V₂₃Bi₆ (space group P2₁/m, No. 11)
functional: ML-r2SCAN meta-GGA
remark: without LO-TO splitting
top optical phonon: 326 cm⁻¹

Ba₆SrHf(BO₃)₆ (space group R-3, No. 148), Nb substituting for Hf
functional: ML-HSE06 hybrid DFT
remark: further charges may be stable
transition level above valence band (0/-1): 4.1 eV